Surrogate-model predictions for real and hypothetical materials (not first-principles results).

Task: estimate the ML-r2SCAN+rVV10 result for melt-quenched amorphous Zr0.74Zn0.26Ox (remark: a learned potential made the glass).
Answer: material density 5.55 g/cc

Q: What does ML-DFT (r2SCAN) give for CaMnOTe in Cmc21, #36?
A: The electron effective mass m* is 1.39 m0.